Estimates, from a fitted model

Table. ML-estimated index of refraction.
CuCr$_{0.97}$Ca$_{0.03}$O$_{2}$, 2.48
NaLaTiO4, 2.10
tristrontium dinitride, 2.64
Cl$_{4}$K$_{2}$Li$_{4}$O$_{2}$Zn (P4$_{2}$/mnm, no. 136), 1.60
As$_{6}$C$_{6}$FeK$_{3}$, 2.40
H3NO3, 1.49
LaO$_{3}$Tb, 2.08
Cs$_{2}$F$_{12}$RbSc$_{3}$, 1.47